According to ML-r²SCAN with HSE06 band edges, an O self-interstitial in GaSc3O6 in R-3 (remark: further charges may be stable) has an ε(+/0) − E_v of 0.99 eV. According to ML-r²SCAN+rVV10 with HSE06 band edges, a F-on-S substitution in InBiS3 in Pnma (in the growth regime where the defect forms most readily) (remark: further charges may be stable) has a defect formation energy at mid-gap of -0.07 eV. At the ML-r²SCAN with HSE06 band edges level, a Sn-on-Bi substitution in Bi2ErO4Cl in P4/mmm (remark: further charges may be stable; 4f levels left out) shows an ε(+/0) − E_v of 1.30 eV. At the ML-r²SCAN level, YS on diamond(110) shows a specific interfacial energy of 3.99 J/m2. At the ML-r²SCAN level, the (110) facet of Ni14WNb in P4/mmm shows a surface energy per unit area of 2.55 J/m2. According to ML-r²SCAN, the (110) facet of Sn2SrBaSe3Te in P2_1 has a surface energy per unit area of 0.28 J/m2. At the ML-r²SCAN+rVV10 with HSE06 band edges level, tetragonal Y2Ge2O7(100) on top of cubic PbTe(100) shows a ΔE_v (Y2Ge2O7 relative to PbTe) of -4.12 eV. According to ML-r²SCAN, Hg2Am4NaK5F25 in C2 has a predicted energy gap of 0.00 eV. At the ML-r²SCAN level, K6Th2Si3Ag6S16 in Fddd shows a shear modulus of elasticity of 15.0 GPa. At the ML-r²SCAN+rVV10 level, amorphous Si92Al8 oxynitride with 69% N (remark: a learned potential made the glass) shows an energy of formation ΔE_f of -1.59 eV atom⁻¹. According to ML-r²SCAN with HSE06 band edges, a TiSi/AlN(000-1) Schottky contact (remark: this method failed a lab check) has an n-type Schottky barrier of 2.15 eV. According to ML-HSE06, a Rb antisite on the F site in ScLiRbF5 in C2/c (remark: further charges may be stable) has an ε(+/0) − E_v of 6.95 eV. According to ML-r²SCAN+rVV10, a-ZnSnInSiOx (Zn:Sn:In:Si = 37:31:20:12) (remark: a learned potential made the glass) has a mass per unit volume of 5.87 g/cm3. At the ML-r²SCAN level, Mg6Ta3In11Ga4 in P2/m shows an ω_p of 3.66 eV. According to ML-HSE06 + SOC, the Hg0.0625Mg0.9375S0.6875Se0.3125/MgS heterojunction, pseudomorphic on InP(001) (remark: this method failed a lab check) has a ΔE_v (Hg0.0625Mg0.9375S0.6875Se0.3125 relative to MgS) of 0.49 eV. At the ML-HSE06 level, GaCdLiRb2KAs3 in Ibam shows a predicted energy gap of 1.50 eV.